formula	theory	remark	RI at 633 nm
amorphous Hf57Si33N10 oxide	ML-r2SCAN with HSE06's shift	a learned potential made the glass; this method failed a lab check	1.870
amorphous B44C50N6 at 2.448 g/cm³	ML-r2SCAN with HSE06's shift	a learned potential made the glass; this method failed a lab check	3.02
amorphous Hf73Zr16Si11 oxide	ML-r2SCAN with HSE06's shift	a learned potential made the glass; this method failed a lab check	2.051
ZnO–La2O3–Bi2O3 glass (77.3 mol% ZnO, 14.1 mol% La2O3, 8.6 mol% Bi2O3)	ML-r2SCAN with HSE06's shift	a learned potential made the glass; this method failed a lab check	2.145